Estimates, from a fitted model

Columns: ML-estimated refractive index; ML-estimated bulk modulus [GPa]
H6 Sn1 Tl2: 2.31 15
H8SeN2Cl6: 1.76 12
Mg4Mn3O7 (space group Fm-3m): 1.90 160
Zn0.986Te0.6795Cs0.0755Sb0.259: 3.18 39
CuTi4I2O8: 2.49 80
Cu4 O26 Pd3 V4 Zr3: 2.21 80
Zn2NCl0.25I0.75: 2.23 70
CsZr0.89W1.11O6: 1.94 77
N6 Sr3 W2: 2.75 120
H4 O9 P2 Zr1: 1.63 38
Cu2 Mg1 O7 Si2: 1.77 110
CeO1.88Te0.12: 2.12 150
As4 K8 Zr1: 2.69 19
Al1 Cs1 O4 Te1 (space group Imma): 1.73 32
C1 Na3 O7 P1 Zn1: 1.55 55
NH4Pb0.1Hg0.9Cl3: 1.79 16